A fitted model's guesses (not first-principles results).

| formula | space group | system | method | remark | result |
|---|---|---|---|---|---|
| Sr11Cd6Sb12 | C2/m | - | ML-r2SCAN+rVV10 | - | E_form -1.0 eV atom⁻¹ |
| crystalline MoTiC2 on a-ZrO2, with 7 O/nm² at the interface | - | - | ML-r2SCAN meta-GGA | a learned potential made the glass | unrelaxed work of separation 3.2 J/m^2 |
| cubic LaAlO3(110) with a CaCl2(010) overlayer, lattice match 2 | - | - | ML-r2SCAN+rVV10 with HSE06 band edges | - | ΔEv (CaCl2 relative to LaAlO3) -0.3 eV |
| Be1 Cr3 Tc1 | R3m | (0001)-oriented surface | ML-r2SCAN meta-GGA | - | vacuum work function 4.5 eV |
| melt-quenched amorphous AlSiHfOxNy (Al:Si:Hf = 47:35:18, O:N = 70:30) | - | - | ML-r2SCAN with HSE06's shift | a learned potential made the glass; this method failed a lab check | predicted Tauc bandgap Eg 4.6 eV |
| melt-quenched amorphous Bi0.88Te0.12O1.56 | - | - | ML-r2SCAN meta-GGA | a learned potential made the glass | static k value 26 |
| melt-quenched amorphous Hf0.89W0.11O2.11 | - | - | ML-r2SCAN+rVV10 | a learned potential made the glass | E-modulus 127 GPa |
| Ag2 La3 Zn7 | R-3m | (0001)-oriented surface | ML-r2SCAN meta-GGA | - | vacuum work function 2.8 eV |